Estimates, from a fitted model

# ML-estimated bulk modulus B [GPa]; ML-estimated volume per atom [Å³]
In₅PrNi (No. 123) 69, 22.8
Zn₂.₉₉Gd₀.₀₁Sb₂ 52, 23.8
Ba3Bi2 (P-3m1) 27.1, 44.5
ordered Si₀.₂₅Ge₀.₇₅O₂ 55, 12.71
Ni₁₁Gd₂ 148, 13.56
Cu₀.₉Pd₀.₁Ni₃ 175, 11.18
Sm4MnFeO9 151, 13.51
B₁₃O₂₀ 57, 9.00
ZnTeO4 162, 11.24
CoClO (No. 59) 36.8, 15.67
SbSe 39.8, 27.4
SmSrNiO₄ 139, 12.66
Y0.97Dy0.03 41.2, 33.2
Ga₂NiO₆ 167, 10.11
Ag₂In 78, 18.51
CoH₂SeO₅ 47.5, 10.68